Formula; Method; Interfacial energy γ [J/m^2]
HfB2/ZnTe(001) interface; ML-r²SCAN; 1.96
Pd2Si on β-Ga2O3(010); ML-r²SCAN; 1.41
Hf3Si2/ZnSe(001) interface; ML-r²SCAN; 0.30
IrSn/β-Ga2O3(-201) interface; ML-r²SCAN; 1.21
NiZn/SiGe(110) interface; ML-r²SCAN; 0.52
YTe on CdS(0001); ML-r²SCAN; -1.49
Au3In/BAs(001) interface; ML-r²SCAN; 0.43
ZrVSi on AlGaN2(0001); ML-r²SCAN; 0.45